Estimated by a model fitted to DFT

1. monoclinic HfO2, Y on Hf's site next to a vacancy of Hf: ML-estimated HSE06 binding energy of the pair in charge state 0 0.67 eV